Estimates for ideal, clean interfaces

Task: estimate the ML-predicted r²SCAN+rVV10 result for Ni3Si(111) [Pm-3m] covered by Zr2Si(101) [I4/mcm].
Answer: work of separation W_sep 3.7 J/m^2

Task: estimate the ML-predicted r²SCAN+rVV10 result for Pm-3m VTc(110) on Fd-3m ZrMo2(110).
Answer: work of separation W_sep 5 J/m^2

Q: What does ML-predicted r²SCAN+rVV10 give for RuAl(100) [Pm-3m] covered by LaSn3(100) [Pm-3m]?
A: The work of separation W_sep is 4.4 J/m^2.

Task: estimate the ML-predicted r²SCAN+rVV10 result for Tc(10-10) [P6_3/mmc] covered by PtSb(10-11) [P6_3/mmc].
Answer: work of separation W_sep 3.2 J/m^2

Task: estimate the ML-predicted r²SCAN+rVV10 result for BeSiN2(100) [Pna2_1] covered by KCuO2(010) [Cmcm].
Answer: work of separation W_sep 0.5 J/m^2

Task: estimate the ML-predicted r²SCAN+rVV10 result for Cr3C(010) [Pnma] covered by TbZn(110) [Pm-3m].
Answer: work of separation W_sep 3.8 J/m^2

Q: What does ML-predicted r²SCAN+rVV10 give for Cu6Sn5(001) [C2/c] covered by Ti3AlN(110) [Pm-3m]?
A: The work of separation W_sep is 3.4 J/m^2.

Task: estimate the ML-predicted r²SCAN+rVV10 result for Bi2O3(010) [P2_1/c] covered by Ti2AlN(10-10) [P6_3/mmc] (remark: this method failed a lab check: work of separation).
Answer: work of separation W_sep 1.1 J/m^2

Task: estimate the ML-predicted r²SCAN+rVV10 result for Sr2NI(11-20) [R-3m] covered by Pt2Si(101) [I4/mmm] (remark: this method failed a lab check: work of separation).
Answer: work of separation W_sep 1.4 J/m^2

Q: What does ML-predicted r²SCAN+rVV10 give for P63/mmc VP(10-10) on Pm-3m TiRu(110)?
A: The work of separation W_sep is 3.8 J/m^2.

Task: estimate the ML-predicted r²SCAN+rVV10 result for CoSi2(111) [Fm-3m] covered by Ho(0001) [P6_3/mmc].
Answer: work of separation W_sep 4.1 J/m^2

Task: estimate the ML-predicted r²SCAN+rVV10 result for SrTiN2(001) [P4/nmm] covered by PtGe(001) [Pnma] (remark: this method failed a lab check: work of separation).
Answer: work of separation W_sep 1.4 J/m^2

Q: What does ML-predicted r²SCAN+rVV10 give for Os(0001) on TiO2(110) (brookite structure) (remark: this method failed a lab check: a work of adhesion's change between two substrates)?
A: The work of separation W_sep is 1.3 J/m^2.

Task: estimate the ML-predicted r²SCAN+rVV10 result for TbPO4(100) [I4_1/amd] covered by W2C(101) [Pbcn] (remark: this method failed a lab check: work of separation).
Answer: work of separation W_sep 1.7 J/m^2

Q: What does ML-predicted r²SCAN+rVV10 give for KO(111) [Cmce] covered by ZrN(100) [Fm-3m] (remark: this method failed a lab check: work of separation)?
A: The work of separation W_sep is 0.4 J/m^2.

Task: estimate the ML-predicted r²SCAN+rVV10 result for NbAs2(001) [C2/m] covered by Zr5Te4(110) [I4/m].
Answer: work of separation W_sep 1.5 J/m^2

Task: estimate the ML-predicted r²SCAN+rVV10 result for ZrW2(110) [Fd-3m] covered by HoMg(110) [Pm-3m].
Answer: work of separation W_sep 3.4 J/m^2

Q: What does ML-predicted r²SCAN+rVV10 give for P213 OsSi(100) on P-421m BaS3(001)?
A: The work of separation W_sep is 2 J/m^2.

Task: estimate the ML-predicted r²SCAN+rVV10 result for Pnnm CrB4(101) on P6322 Ni3N(0001).
Answer: work of separation W_sep 4.3 J/m^2

Task: estimate the ML-predicted r²SCAN+rVV10 result for AgBr(100) [Fm-3m] covered by MoC(10-10) [P-6m2] (remark: this method failed a lab check: work of separation).
Answer: work of separation W_sep 1.2 J/m^2

Q: What does ML-predicted r²SCAN+rVV10 give for HfW2(100) [Fd-3m] covered by Zn(0001) [P6_3/mmc]?
A: The work of separation W_sep is 3.6 J/m^2.

Q: What does ML-predicted r²SCAN+rVV10 give for Sn(100) [I4_1/amd] covered by TiC(100) [Fm-3m]?
A: The work of separation W_sep is 1.5 J/m^2.

Q: What does ML-predicted r²SCAN+rVV10 give for LaPd3(100) [Pm-3m] covered by PaAs2(001) [P4/nmm]?
A: The work of separation W_sep is 3.2 J/m^2.

Q: What does ML-predicted r²SCAN+rVV10 give for TaNi2(001) [I4/mmm] covered by AlB2(10-11) [P6/mmm]?
A: The work of separation W_sep is 3.8 J/m^2.

Q: What does ML-predicted r²SCAN+rVV10 give for Sb2Se3(101) [Pnma] covered by Bi2In4S9(100) [P2_1/m]?
A: The work of separation W_sep is 0.3 J/m^2.

Q: What does ML-predicted r²SCAN+rVV10 give for BiTaO4(010) [Pnna] covered by Pt3Si(11-1) [C2/m] (remark: this method failed a lab check: work of separation)?
A: The work of separation W_sep is 1.1 J/m^2.

Task: estimate the ML-predicted r²SCAN+rVV10 result for Cmcm YGe3(001) on C2/m Y2Si2O7(110) (remark: this method failed a lab check: work of separation).
Answer: work of separation W_sep 1 J/m^2

Q: What does ML-predicted r²SCAN+rVV10 give for P42/mnm TaO2(110) on Pbcn W2C(111)?
A: The work of separation W_sep is 2.4 J/m^2.

Q: What does ML-predicted r²SCAN+rVV10 give for ZnSnSb2(100) [I-42d] covered by WN(10-10) [P-6m2] (remark: this method failed a lab check: work of separation)?
A: The work of separation W_sep is 0.4 J/m^2.

Task: estimate the ML-predicted r²SCAN+rVV10 result for NbN(10-10) [P-6m2] covered by MoO2(100) [P2_1/c].
Answer: work of separation W_sep 1.7 J/m^2

Task: estimate the ML-predicted r²SCAN+rVV10 result for HoTl(110) [Pm-3m] covered by Ta2C(0001) [P-3m1].
Answer: work of separation W_sep 3.3 J/m^2

Q: What does ML-predicted r²SCAN+rVV10 give for ZrAl3(001) [I4/mmm] covered by BaPd(010) [Cmcm]?
A: The work of separation W_sep is 1.3 J/m^2.